Approximate values from a learned model for possibly hypothetical materials (not first-principles results):

BaCa2P2 (space group P-3m1), (0001) surface by ML-DFT-r2SCAN => surface energy 0.57 J/m2